Estimated by a model fitted to DFT

Calculations on Sc(0001)/rutile-structured TiO$_{2}$(110) with estimated r²SCAN+rVV10 (remark: this method failed a lab check: a work of adhesion's change between two substrates) yield a work of separation of 3.57 J/m². With estimated r²SCAN+rVV10, we obtain for the TiSi$_{2}$(021) [Cmcm]/Ti$_{2}$N(110) interface a work of separation of 4.05 J/m². With estimated r²SCAN+rVV10, we obtain for the Cu$_{2}$SnTe$_{3}$(101)/Zr(0001) interface a work of separation of 2.23 J/m². With estimated r²SCAN+rVV10, we obtain for the Pt$_{2}$Si(101)/TaSe$_{3}$(001) interface a work of separation of 1.09 J/m². Calculations on Fm-3m Ag(111) on C2/c Ta6S(001) with estimated r²SCAN+rVV10 yield a work of separation of 2.96 J/m². Calculations on the Co$_{2}$AlSi$_{2}$(11$\bar{2}$0)/Au(110) interface with estimated r²SCAN+rVV10 yield a work of separation of 2.61 J/m². With estimated r²SCAN+rVV10, we obtain for Pbcn FeAl3Si2(100) on Pnnm RuSb2(010) (remark: this method failed a lab check: work of separation) a work of separation of 2.08 J/m². With estimated r²SCAN+rVV10, we obtain for the NbTe$_{4}$(111)/TaIr$_{3}$(111) interface a work of separation of 2.45 J/m². Calculations on Fd-3m C(111) on Cmc21 Si2N2O(010) with estimated r²SCAN+rVV10 yield a work of separation of 3.5 J/m². Calculations on the cubic CdS(100)/SnF$_{3}$(100) interface with estimated r²SCAN+rVV10 yield a work of separation of 0.6 J/m². With estimated r²SCAN+rVV10, we obtain for the Ag$_{2}$SeO$_{4}$(011)/cubic CuI(110) interface a work of separation of 0.58 J/m². Calculations on the TiSi$_{2}$(010) [Fddd]/ThNi$_{2}$(10$\bar{1}$0) interface with estimated r²SCAN+rVV10 yield a work of separation of 4.74 J/m². With estimated r²SCAN+rVV10, we obtain for the Y$_{2}$C(0001)/TaAs$_{2}$(10$\bar{1}$) interface a work of separation of 2.71 J/m². With estimated r²SCAN+rVV10, we obtain for the PrH$_{2}$(111)/CaF$_{2}$(111) interface (remark: this method failed a lab check: work of separation) a work of separation of 0.99 J/m². Calculations on Pnma TiSi(210) on Pm-3n V3Sb(100) with estimated r²SCAN+rVV10 yield a work of separation of 3.73 J/m². With estimated r²SCAN+rVV10, we obtain for the Ru(0001)/ScN(100) interface (remark: this method failed a lab check: work of separation) a work of separation of 2.17 J/m².